Surrogate-model predictions

Calculations on Fm-3m Li3Sb(100) on P212121 Ag2SiO3(001) with estimated r²SCAN+rVV10 yield a work of separation of 2.4 J/m².
Calculations on PbSe (111) on SiC (100) [F-43m] with estimated r²SCAN+rVV10 yield a work of separation of 1.6 J/m².
With estimated r²SCAN+rVV10, we obtain for VNi3 (112) on Ni2B (101) a work of separation of 4.6 J/m².
With estimated r²SCAN+rVV10, we obtain for Pmc21 ScAlN2(110) [wurtzite (10-10)] on R-3m BaGeF6(01-12) a work of separation of 1.1 J/m².
With estimated r²SCAN+rVV10, we obtain for HfB2 (0001) on Mo2B (001) a work of separation of 6 J/m².
Calculations on P21/m Nb2Se3(10-1) on Pnma ZrPtGe(001) with estimated r²SCAN+rVV10 yield a work of separation of 1.1 J/m².
Calculations on NbGe2 (10-11) on MgI2 (0001) with estimated r²SCAN+rVV10 (remark: this method failed a lab check: work of separation) yield a work of separation of 0.3 J/m².
Calculations on Be (10-10) on PtSi (101) with estimated r²SCAN+rVV10 yield a work of separation of 2.9 J/m².